Estimated by a model fitted to DFT

ML-HSE06 predicts that the Mn<sub>i</sub>–Na<sub>i</sub> center in HfO<sub>2</sub> (hafnium oxide) in Pca2<sub>1</sub>, No. 29 has a binding energy (positive if they attract) (Mn_i(-3) + Na_i(-1) → Mn_i–Na_i(-4)) of 0.24 eV.

estimated HSE06 predicts that the Au<sub>C</sub>–C<sub>i</sub> center in 4H-silicon carbide in P6<sub>3</sub>mc, No. 186 has a binding energy (positive if they attract) (Au_C(-1) + C_i(0) → Au_C–C_i(-1)) of 2.38 eV.

ML-HSE06 gives the P<sub>O</sub>–K<sub>i</sub> center in alpha-quartz silica in P3<sub>2</sub>21, No. 154 a binding energy (positive if they attract) (P_O(+1) + K_i(+1) → P_O–K_i(+2)) of -0.66 eV.

surrogate HSE06 gives the Ge<sub>Al</sub>–Co<sub>i</sub> center in w-aluminum nitride a binding energy (positive if they attract) (Ge_Al(-1) + Co_i(-1) → Ge_Al–Co_i(-2)) of 0.92 eV.

ML-estimated HSE06 gives the Fe<sub>Al</sub>–O<sub>i</sub> center in sapphire (alumina) a binding energy (positive if they attract) (between neutral defects) of 0.47 eV.

surrogate HSE06 predicts that the Cl<sub>Si</sub>–F<sub>i</sub> center in diamond cubic silicon in Fd-3m, No. 227 has a binding energy (positive if they attract) (Cl_Si(+1) + F_i(-1) → Cl_Si–F_i(0)) of 1.98 eV.